Rough figures, taken from calculations and perturbed at random

crystal & space group & system & theory & remark & result \\
\hline
m-HfO2 & - & Ba occupying one Hf site adjacent to the O monovacancy & approximate HSE06 & - & binding energy (positive if they attract) (Ba_Hf(-2) + v_O(+2) → Ba_Hf–v_O(0)) 2.9 eV \\
4H-SiC & - & B at a site normally held by Si paired with Ge at a site normally held by Si at nearest-neighbour distance & approximate HSE06 & - & neutral binding energy 0.03 eV \\
Hf0.5Zr0.5O2 in hafnia's polar orthorhombic form, with Hf and Zr in alternate (001) planes & - & Ga on the Hf sublattice and a vacant O site on neighbouring sites & approximate HSE06 & - & reaction energy gain for Ga_Hf(-1) + v_O(-2) → Ga_Hf–v_O(-3) 1.34 eV \\
β-Ga2O3 & - & Si substituting for Ga beside N in place of one O atom & approximate HSE06 & - & binding energy for N_O(0) + Si_Ga(+1) → N_O–Si_Ga(+1) -0.21 eV \\
diamond-cubic Ge & Fd-3m & In in place of one Ge atom next to a Sb atom occupying a Ge site & approximate HSE06 & - & binding energy (positive if they attract) (Fermi level at mid-gap) 0.38 eV \\
wurtzite GaN & P63mc & O-on-N substitution as a nearest neighbour of one O atom in place of a host N atom & approximate HSE06 & - & binding energy when E_F lies at the conduction band's bottom 0.11 eV \\
c-BN & - & 1NN complex of the C_B substitutional defect with a single B vacancy & approximate HSE06 & - & binding energy (positive if they attract) (Fermi level at the valence band's top) 0.1 eV \\
diamond cubic Si & - & Cl at an interstitial site paired with Sn on the Si sublattice at nearest-neighbour distance & approximate HSE06 & Sn_Si–Cl_i(+1) is lower with its parts further apart & binding energy (positive if they attract) (Fermi level at the valence band's top) 0.3 eV \\
InGaZnO4 & P2/m & one Sn atom in place of a host In atom adjacent to F substituting for O, an ordered alloy & approximate HSE06 & - & binding energy (positive if they attract) (F_O(+1) + Sn_In(+1) → F_O–Sn_In(+2)) -0.39 eV \\
low quartz (SiO2) & - & complex of C on the Si site and a Cu atom at an interstitial site & approximate HSE06 & C_Si–Cu_i can rearrange into a lower defect & binding energy (positive if they attract) (C_Si(0) + Cu_i(+1) → C_Si–Cu_i(+1)) 0.44 eV \\
zinc-blende SiGe & F-43m & C-on-Si substitution paired with B on the Ge sublattice at nearest-neighbour distance, an ordered alloy & approximate HSE06 & B_Ge–C_Si(-1) can rearrange into a lower defect; C_Si(0) can rearrange into a lower defect & binding energy (positive if they attract) (B_Ge(-1) + C_Si(0) → B_Ge–C_Si(-1)) -1 eV \\
zircon, ZrSiO4 & - & F replacing an O atom paired with a Si vacancy & approximate HSE06 & F_O–v_Si can rearrange into a lower defect; v_Si can rearrange into a lower defect & fixed-charge binding energy (q = -3) 3.18 eV \\
cubic In2O3 & - & C_O-Ti_In complex & approximate HSE06 & - & complex binding energy for total charge +1 0.16 eV \\
rutile TiO2 & P42/mnm & fluorine on the oxygen site beside aluminum substituting for titanium & approximate HSE06 & sensitive to the host's soft mode & binding energy (positive if they attract) (between neutral defects) 2.43 eV \\
bixbyite Y2O3 & - & substitutional N on the O sublattice next to an Y vacancy & approximate HSE06 & - & energy released by the reaction N_O(+4) + v_Y(0) → N_O–v_Y(+4) 4.75 eV \\
wurtzite AlN & - & Ga_Al-Ga_Al pair & approximate HSE06 & - & neutral complex dissociation energy 0 eV \\